# ML estimates for known or invented materials (not first-principles results)

When the (100) surface of lithium cobalt oxide [Pna2_1] is calculated with ML-DFT-r2SCAN, the ionization energy is 4.78 eV.

When the (2-1-12) surface of LaHfSbO6 [P312] is calculated with an ML model of the study of adsorption in HSE06 (starting from r2SCAN's structures), the adsorption energy of H by HSE06 is -0.72 eV.